Estimated by a model fitted to DFT

Task: estimate the surrogate hybrid DFT (HSE06) result for a Ni–H defect pair (Ni$_{\mathrm{i}}$–H$_{\mathrm{i}}$) in cubic C (space group Fd$\bar{3}$m).
Answer: association energy (Fermi level at the valence band maximum, isolated defects minus complex) -0.35 eV

Task: estimate the ML-predicted hybrid DFT (HSE06) result for a Cl–Ta defect pair (Cl$_{\mathrm{i}}$–Ta$_{\mathrm{Al}}$) in B3 AlAs (remark: shallow levels aren't counted).
Answer: charge-state transition level (2+/+) referenced to the VBM 0.48 eV

Q: What does ML-predicted hybrid DFT (HSE06) give for Si on Mo's site next to interstitial Na in 2H-MoS2 (space group P63/mmc)?
A: The association energy (neutral pair from neutral constituents, isolated defects minus complex) is 1.72 eV.

Q: What does ML-predicted hybrid DFT (HSE06) give for a Li–C defect pair (Li$_{\mathrm{i}}$–C$_{\mathrm{Al}}$) in corundum (Al$_2$O$_3$)?
A: The association energy ((C$_{\mathrm{Al}}$–Li$_{\mathrm{i}}$)$^{4-}$ from C$_{\mathrm{Al}}^{3-}$ + Li$_{\mathrm{i}}^{-}$, isolated defects minus complex) is 4.29 eV.

Task: estimate the ML-predicted hybrid DFT (HSE06) result for a Te–Te defect pair (TeO–TeO) in zircon-type ZrSiO$_4$.
Answer: association energy ((Te$_{\mathrm{O}}$–Te$_{\mathrm{O}}$)$^{4+}$ from Te$_{\mathrm{O}}^{2+}$ + Te$_{\mathrm{O}}^{2+}$, isolated defects minus complex) 0.52 eV

Q: What does estimated hybrid DFT (HSE06) give for Ti on Hf's site next to interstitial Co in monoclinic HfO2 (space group P21/c)?
A: The association energy ((Ti$_{\mathrm{Hf}}$–Co$_{\mathrm{i}}$)$^{3+}$ from Ti$_{\mathrm{Hf}}^{0}$ + Co$_{\mathrm{i}}^{3+}$, isolated defects minus complex) is 0.48 eV.

Q: What does ML-estimated hybrid DFT (HSE06) give for Sn on Zn's site next to W on Zn's site in zinc-blende ZnSe (space group F-43m) (remark: shallow levels aren't counted)?
A: The charge-state transition level (+/0) referenced to the VBM is 1.65 eV.

Q: What does ML-predicted hybrid DFT (HSE06) give for Mg on Hf's site next to Re on Si's site in HfSiO4 (space group I41/amd) (remark: shallow levels aren't counted)?
A: The charge-state transition level (2-/3-) under the CBM is 1 eV.

Task: estimate the ML-predicted hybrid DFT (HSE06) result for a Cu–Si defect pair (Cu$_{\mathrm{i}}$–Si$_{\mathrm{W}}$) in tungstenite (WS$_2$) (space group P6$_3$/mmc).
Answer: association energy ((Si$_{\mathrm{W}}$–Cu$_{\mathrm{i}}$)$^{-}$ from Si$_{\mathrm{W}}^{2-}$ + Cu$_{\mathrm{i}}^{+}$, isolated defects minus complex) 1.6 eV

Task: estimate the surrogate hybrid DFT (HSE06) result for Be on Sc's site next to interstitial Cr in cubic Sc2O3 (space group Ia-3).
Answer: association energy ((Be$_{\mathrm{Sc}}$–Cr$_{\mathrm{i}}$)$^{3+}$ from Be$_{\mathrm{Sc}}^{0}$ + Cr$_{\mathrm{i}}^{3+}$, isolated defects minus complex) 1.49 eV

Q: What does surrogate hybrid DFT (HSE06) give for a Re–Mo defect pair (ReCe–MoCe) in ceria (CeO$_2$)?
A: The association energy (Fermi level in the middle of the gap, isolated defects minus complex) is -0.09 eV.

Task: estimate the ML-hybrid DFT (HSE06) result for Zn on Si's site next to interstitial H in β-Si3N4 (space group P63/m).
Answer: association energy (neutral pair from neutral constituents, isolated defects minus complex) 4.58 eV